Estimates, from a fitted model

# ML-estimated thermal conductivity [W m⁻¹ K⁻¹]; ML-estimated volume per atom V₀ [Å³ per atom]; ML-estimated Debye temperature Θ_D [kelvins]
Cu4Sb4Ti3 | 10 18.31 314
NaSm0.95Gd0.05Te2 | 1.3 32.4 186
Zr6FeTe1.8Se0.2 (P-62m) | 9 21.0 304
O11OsSc6 | 4.6 11.22 560
SMgBi | 2.4 25.5 191
Y0.95Nd0.05O1.4H0.2 | 2.7 13.73 463
B4Fe3 | 26 7.87 775
BaH3Rb | 2.4 22.8 218